{"formula": "La3Ga3AgGe2Au2", "sg": "P3m1, no. 156", "xc": "ML-r2SCAN meta-GGA", "plasma frequency [eV]": 2.84}
{"formula": "Ra2SiS4", "sg": "Pnma", "case": "(010) surface, from the bulk band edges", "xc": "ML-HSE06 hybrid DFT", "ionization energy [eV]": 6.21}
{"formula": "amorphous titanium zirconium phosphorus oxide (Zr/(Ti+Zr+P) = 0.3, P/(Ti+Zr+P) = 0.18)", "xc": "ML-r2SCAN with HSE06's shift", "remark": "a learned potential made the glass; this method failed a lab check", "predicted Tauc gap [eV]": 4.24}
{"formula": "amorphous Te-Ge-Sb (21 at.% Ge and 3 at.% Sb, balance Te)", "xc": "ML-HSE06 hybrid DFT", "remark": "a learned potential made the glass", "predicted gap without tail states [eV]": 1.23}